Estimates from a network trained on simulations:

Calculations on the junction between β-AlGaO3 and β-Ga2O3, pseudomorphic on β-Al1.25In0.25Ga0.5O3(001) with an ML model of a dielectric-dependent hybrid with spin–orbit coupling (remark: this method failed a lab check) yield a VBM of β-AlGaO3 relative to β-Ga2O3 of -0.10 eV. Calculations on Ta10TeSe3 in P4mm with ML-r²SCAN+rVV10 yield a formation energy from the elements of -0.39 eV per atom. With an ML model of the study of adsorption in HSE06+D4 (starting from r²SCAN's structures), we obtain for Hg2W3Zr2C4(0001) surface in P-3m1 an O* adsorption energy ΔE_ads (hybrid DFT, HSE06+D4) of 2.19 eV. With ML-r²SCAN+U, we obtain for the (0001) surface of AgFeS2 in R-3m an E_vac − E_VBM of 4.56 eV. Calculations on MnSnO3 in R-3 with ML-HSE06 yield a high-frequency dielectric constant of 4.07. With ML-r²SCAN, we obtain for amorphous Al47Mg34Si19 oxide (remark: a learned potential made the glass) a predicted E_g (with band tails) of 4.00 eV. With ML-r²SCAN with HSE06's shift, we obtain for amorphous Ti52La28Sc20 oxide (remark: a learned potential made the glass; this method failed a lab check) a predicted Tauc optical gap of 4.41 eV. With ML-DD-RSH-CAM, we obtain for W on Nb's site in Mg4Nb2O9 in P-3c1 (remark: further charges may be stable) a charge-state transition level (-1/0) referenced to the VBM of 5.55 eV. With ML-r²SCAN, we obtain for SiMgPtGa in F-43m a plasma frequency ω_p of 6.87 eV. Calculations on the (11-20) surface of InSnTe3 in R3m with ML-r²SCAN yield an energy of adsorption of NH3 (r²SCAN meta-GGA) of -0.81 eV. Calculations on Ge_i diffusion in CoZrGe in Pnma (path: the easiest) with ML-r²SCAN on a learned potential's paths yield a migration barrier of 1.11 eV. With ML-r²SCAN, we obtain for Rh2SrSe4 in P-6 a clamped-ion permittivity ε_∞ computed with the r2SCAN functional of 14.2. With ML-r²SCAN, we obtain for TaAlO3(10-12) surface in P-6m2 an E_vac − E_VBM of 4.38 eV. Calculations on Si3Au4Pd2In2Sn(010) surface in Fdd2 with ML-r²SCAN+rVV10 yield a work function of 4.62 eV. Calculations on AlRuCe(20-1) surface in C2/m with ML-r²SCAN yield a γ_surf of 1.23 J/m^2. Calculations on the WIr3/6H-SiC(000-1) contact with ML-r²SCAN with HSE06 band edges (remark: this method failed a lab check) yield a Schottky barrier Φ_n of 0.86 eV. Calculations on the CuTe/InAlP2(001) contact with ML-r²SCAN yield an interfacial energy of 0.42 J/m^2. With ML-r²SCAN+rVV10, we obtain for BiBa2LiTe(21-30) surface in P6_3/mmc a γ_surf of 0.62 J/m^2. Calculations on the YAu/c-BN(110) contact with ML-r²SCAN yield an interfacial energy of 2.66 J/m^2. With ML-r²SCAN+rVV10 with HSE06 band edges, we obtain for Fd-3m HfW2(100)/Fm-3m CaS(100) (remark: this method failed a lab check) a Schottky barrier Φ_n of 0.47 eV. Calculations on a neutral O-site vacancy in Ti3Lu4O12 in P-1 (under oxygen-rich conditions) with ML-r²SCAN yield a ΔE_f of 5.81 eV. With ML-r²SCAN, we obtain for the HfGe/AlGaN2(10-10) contact an interfacial energy of 0.72 J/m^2. Calculations on WZnO4 in P2/c with ML-r²SCAN yield an average linear thermal expansion coefficient at room temperature of 8.4 ppm/K. With ML-r²SCAN, we obtain for ZrHfI8(11-1) surface in P2/c an E_vac − E_VBM of 6.49 eV.